All results below come from a machine-learned surrogate that estimates what the named method would give; none is a calculation or measurement. Some random noise has been added.

Going by ML-predicted r2SCAN+rVV10, the impurity-modified work of separation for CrB-type NbB(111) coated with Zn(0001), with C at 7.3 atoms per nm² at the boundary (remark: this method has passed no lab check, and failed one on pairs that react) should be 1.1 J/m2.
ML-predicted r2SCAN+rVV10 interfacial work of separation for the Ni(111)/ZrO2(100) (polar orthorhombic hafnia structure) interface with F impurities at 7.8e14 cm⁻² (remark: this method failed a lab check: a work of adhesion's change between two substrates): 1.6 J/m².
Here the interfacial work of separation (both surfaces relaxed, impurity retained by the one that binds it more strongly) for Sr-ended SrHfO3(101) (orthorhombic perovskite structure) covered first with F at 4.5 atoms per nm² and then with Ta(110) (remark: this method failed a lab check: a work of adhesion's change between two substrates) is given by ML-predicted r2SCAN+rVV10 as 1.07 J/m2.
Applied to a layer of Tl(0001) on a substrate of FeSi-type CoSi(001) with 10.4 atoms/nm² of N sandwiched between them (remark: not checked against measurements), ML-predicted r2SCAN gives the work of separation (relaxed, with the impurity staying on whichever surface gives the lower energy) as about 0.9 J/m².
